Pm-3n Nb3Ge(111) on P63/mcm Zr5Si3(10-10)
functional: ML-r2SCAN+rVV10
remark: this method failed a lab check
interface separation energy: 4.14 J/m^2

Ca2YSn3As3Pd7Pt7 [P4mm]
functional: ML-DFT (r2SCAN)
formation energy: -0.71 eV atom⁻¹

(La,Ra)O_x-inserted amorphous SiO2/HfO2 (inserted cations: 50% La, 50% Ra)
functional: ML-DFT (r2SCAN)
remark: a learned potential made the glass; this method failed a lab check; the HfO2 is largely crystalline
threshold-voltage change (ΔV_TH): -0.917 V

Sn2AgSe4 [Fd-3m]
functional: ML-r2SCAN+rVV10
K_0: 59 GPa

CrNaFr2H6 [P-3m1], H monovacancy
functional: ML-DD-RSH-CAM
remark: further charges may be stable
(1-/0) thermodynamic transition level above the valence band edge: 5.22 eV

TiVSe4 homobilayer
functional: ML-r2SCAN+rVV10
remark: this method failed a lab check
separation work: 0.349 J/m^2

C9H16I3Ca2As [P21]
functional: ML-r2SCAN+rVV10
formation energy: -0.36 eV atom⁻¹

ScRu/GaN(0001)
functional: ML-r2SCAN with HSE06 band edges
remark: this method failed a lab check
Schottky barrier height for electrons: 0.97 eV